# Approximate values from a learned model for real and hypothetical materials (not first-principles results)

| formula | space group | method | absorption cross section per unit volume of a small sphere in water from 400 to 700 nm [μm²/μm³] |
|---|---|---|---|
| BaTi9Al21VGa3 | P3m1 | ML-r2SCAN meta-GGA | 12.6 |